Wherever a method is named below, the value is a machine-learned estimate of what it would give, not a calculation or measurement. Some random noise has been added.

For the pairwise binding energy of Ag at an interstitial site in the first coordination shell of the Cr interstitial in Si (remark: all defects neutral), ML-estimated HSE06 yields 0.5 eV.
The predicted relaxed work of separation (impurity left on the energetically preferred surface) for Ir(111) in contact with rock salt-type KCl(001) across an interface containing O at 0.80 monolayer coverage (remark: not checked against measurements), using ML-estimated r2SCAN, is 0.1 J/m2.
At the ML-estimated r2SCAN level, the energy of segregation (dopant at the optimal interface site minus dopant in the semiconductor) for P on a host lattice site placed at the Sb (arsenic type)-on-Si(111) interface (remark: an idealized interface) is -0.93 eV.
We consider a complex of an interstitial Mo atom and one Y atom in place of a host Ge atom at nearest-neighbour separation in quartz-type GeO2, for which the ML-estimated HSE06 pair dissociation energy (energy needed to split the neutral pair into isolated neutral defects) is 5.9 eV.
For Cu(111)/tugarinovite-type MoO2(100) with B at a coverage of 0.60 ML between film and substrate (remark: not checked against measurements), the ML-estimated r2SCAN relaxed adhesion energy (work per area to split the interface, minimized over which surface keeps the impurity) is 1.95 J/m2.
As for one Ag atom in an interstitial position attached to a vacancy decorated with three P on adjacent substitutional sites in Ge (Fd-3m), the capture energy (drop in energy on adding one neutral interstitial to the neutral cluster) with ML-estimated HSE06 comes out at 3.82 eV.
As for a single Se atom replacing Si at the interface between Y2C (relaxed from COD 1531888) and Si(001) (remark: an idealized interface), the best-site segregation energy (interface minus semiconductor interior) with ML-estimated r2SCAN comes out at about -2.6 eV.
Note that the ML-estimated r2SCAN segregation energy (negative when the best interface site is more stable than a site inside the semiconductor) for the P-on-Si substitution at the interface of Si(111) with an overlayer of La (remark: an idealized interface) is -0.9 eV.
Density functional theory with ML-estimated HSE06 puts the pair binding strength (energy by which the neutral pair lies below its separate neutral constituents) for substitutional Zn on the Ti site and substitutional Cl on the O site side by side in rutile TiO2 at about 4.0 eV.
The short answer is that the ML-estimated r2SCAN interface segregation energy for the Al_Ge substitutional defect placed at the CaSi-on-Ge(110) interface (remark: an idealized interface) is 0.3 eV.
Estimated complex binding energy (sum of the two neutral formation energies minus that of the neutral pair) for ZrSiO4 (I41/amd) containing a single Na interstitial and one Mg atom in place of a host Zr atom as nearest neighbours (ML-estimated HSE06): 6.20 eV.
The short answer is that the ML-estimated r2SCAN work of separation (relaxed separated slabs minus the joined interface, per unit area, with the impurity on its preferred side) for Tl(0001) on PtCoO2(11-20) (delafossite structure) with F at 11.6 atoms per nm² where the two meet (remark: not checked against measurements) is about 1.02 J/m2.
Evaluating the binding energy (neutral pair relative to its separate neutral parts, positive if bound) for a defect pair in Si with a monovacancy next to a substitutional W atom with ML-estimated HSE06 gives 2.48 eV.
With exchange and correlation described by ML-estimated r2SCAN, the segregation energy for an interface between amorphous Al2Hf2O7 and Si(001) containing the Be-on-Si substitution (remark: an idealized interface; a learned potential made the glass) is -1.8 eV.
Entry for the Al(111)/Nb-ended aluminium diboride-type NbB2(0001) interface with O at an areal density of 10.3 nm^-2 (remark: this method has passed no lab check, and failed one on pairs that react): ML-estimated r2SCAN+rVV10 relaxed separation work (lower of the values for leaving the impurity on the film or on the substrate) = about 2.1 J/m².
According to ML-estimated HSE06, the neutral-pair binding energy for a defect pair in BeO (P63mc) with the Sc-on-Be substitution next to a vacant O site equals 0.0 eV.
